Machine-learning estimates for possibly hypothetical materials (not calculations).

crystal & space group & system & method & ionization potential [eV] \\
\hline
GaInO$_{4}$Zn & P2/m & (20$\bar{3}$)-oriented surface, from the bulk band edges & ML-DFT-r2SCAN & 6.61 \\
F$_{4}$S$_{2}$SeTe$_{2}$ & P$\bar{1}$ & (011)-oriented surface, from the bulk band edges & ML-r²SCAN+rVV10 & 6.38 \\
K$_{4}$O$_{4}$Zr & P$\bar{1}$ & (010)-oriented surface, from the bulk band edges & ML-DFT-HSE06 & 4.14 \\
SnNb2O6 & P3 & (10-10) surface, from the bulk band edges & ML-DFT-HSE06 & 6.28 \\
RbNiF$_{4}$·2H$_{2}$O & C2/c & (110)-oriented surface, from the bulk band edges & ML-r²SCAN+U & 6.43 \\
Al$_{4}$O$_{7}$Sr & Pnma & (010)-oriented surface, from the bulk band edges & ML-DFT-HSE06 & 7.86 \\
ZnGa4As4S & R3m & (01-12) surface, from the bulk band edges & ML-DFT-r2SCAN & 5.09 \\
CF$_{2}$O$_{3}$RaZn & C2/m & (010)-oriented surface, from the bulk band edges & ML-DFT-HSE06 & 7.86 \\
MnO$_{4}$Si & P2$_{1}$/c & (11$\bar{1}$)-oriented surface, from the bulk band edges & ML-r²SCAN+U & 8.10 \\
AgRbSe$_{3}$U & Cmcm & (010)-oriented surface, from the bulk band edges & ML-r²SCAN+rVV10 & 2.67 \\
BaCsFe$_{3}$O$_{6}$ & P2$_{1}$ & (20$\bar{1}$)-oriented surface, from the bulk band edges & ML-DFT-HSE06 & 5.63 \\
CaRbS$_{4}$Ta & P2$_{1}$/m & (210)-oriented surface, from the bulk band edges & ML-r²SCAN+rVV10 & 5.92 \\
B5O3N3 & Ama2 & (111) surface, from the bulk band edges & ML-r²SCAN+U & 7.11 \\
CsNaO & P4/nmm & (101)-oriented surface, from the bulk band edges & ML-DFT-r2SCAN & 1.91 \\
BrIOU & Pc & (010)-oriented surface, from the bulk band edges & ML-DFT-r2SCAN & 5.95 \\
ordered Hf$_{0.25}$Ti$_{1.75}$Si$_{2}$O$_{7}$ & C2 & (31$\bar{1}$)-oriented surface, from the bulk band edges & ML-r²SCAN+U & 4.72 \\